Approximate values from a learned model for known or invented materials (not calculations)

* Y₃InN₄ [I4/mmm], (301) surface plane: ML-r2SCAN E_vac − E_VBM 3.52 eV
* Tl2S2 [P63/mmc]: ML-r2SCAN static dielectric constant ε0 19.0
* AlIBr2 [C2/m]: ML-r2SCAN+rVV10 heat of formation -1.06 eV/atom
* Mg₄ScHf₃N₈ [R-3m], neutral nitrogen vacancy defect, N-rich: ML-r2SCAN formation enthalpy -0.25 eV
* Al₃BN₄ [Pnma]: ML-r2SCAN heat of formation -1.37 eV/atom
* bilayer YS2Se: ML-r2SCAN+rVV10 (remark: this method failed a lab check) work of separation 0.359 J m-2
* K₆U₃Sb₆Mo₅S₃₄ [Pmn2₁]: ML-r2SCAN+rVV10 electron effective mass m* 12.2 m_e
* lead(111) on bixbyite-structured indium oxide (110): ML-r2SCAN+rVV10 with HSE06 band edges Schottky barrier height for electrons -0.17 eV